Properties predicted by machine learning for real and hypothetical materials (not simulated directly)

We ran ML-r2SCAN meta-GGA on Rb₃Mg₃Ge₂RhO₁₀ in P-1 and found that its estimated least direct gap is 2.23 eV.

We ran ML-HSEsol on AuCuCl₂ in R-3m and found that its estimated least direct gap is 3.06 eV.

When AlNaC₄O₈ in Cmcm is calculated with ML-r2SCAN meta-GGA, the estimated least direct gap is 3.98 eV.

When GaKH₃ in P-1 is calculated with ML-HSE06 hybrid DFT, the estimated least direct gap is 4.56 eV.

When PbNa₂GeCl₆ in P1 is calculated with ML-r²SCAN+rVV10, the estimated least direct gap is 3.21 eV.

We ran ML-r2SCAN meta-GGA on YLa₂O₄Br in P4/mmm and found that its estimated least direct gap is 4.10 eV.

We ran ML-HSE06 hybrid DFT on YLa₃Se₆ in R-3 and found that its estimated least direct gap is 3.25 eV.

We ran ML-r²SCAN+U on V3W(PO4)6 in P-1 and found that its estimated least direct gap is 0.63 eV.

When MoHgSe₂ in P-6m2 is calculated with ML-r²SCAN+rVV10, the estimated least direct gap is 0.79 eV.

We ran ML-HSE06 hybrid DFT on BiTaO₄ in I4₁/a and found that its estimated least direct gap is 4.57 eV.

We ran ML-r2SCAN meta-GGA on Mg2NBr in R-3m and found that its estimated least direct gap is 3.22 eV.

We ran ML-HSE06 hybrid DFT on Pb₅Cr₅La₉MgO₃₀ in P1 and found that its estimated least direct gap is 1.28 eV.